ML-r2SCAN gives Ga2Si3O9 (space group P-1, No. 2) a bulk modulus of 115 GPa.

ML-r2SCAN gives Na2SiTeO6 (space group R3, No. 146) a bulk modulus of 99 GPa.

ML-r2SCAN gives SrRhZn (space group P4/nmm, No. 129) a bulk modulus of 42 GPa.

ML-r2SCAN gives ZnInF6 (space group R-3, No. 148) a bulk modulus of 27 GPa.

ML-r2SCAN predicts that Ba4Ta2O9 (space group P-3c1) has a bulk modulus of 89 GPa.

ML-PBEsol predicts that Hf3HgSi4H (space group P3m1, No. 156) has a bulk modulus of 121 GPa.

ML-r2SCAN+U predicts that Co2NiO4 (space group Pbam) has a bulk modulus of 220 GPa.

ML-r2SCAN+rVV10 gives Mg3(FeO3)(OH)2F (space group P2_1/m, No. 11) a bulk modulus of 109 GPa.

ML-r2SCAN gives Li3Mn4AgSb4O4 (space group C2/m, No. 12) a bulk modulus of 56 GPa.

ML-r2SCAN+rVV10 gives ordered BiSb0.5P0.5 (space group R3m, No. 160) a bulk modulus of 40 GPa.

ML-r2SCAN gives PbSiTeO6 (space group P312, No. 149) a bulk modulus of 126 GPa.

ML-r2SCAN+U+rVV10 predicts that niobia (Nb2O5) (space group P2_1/m, No. 11) has a bulk modulus of 78 GPa.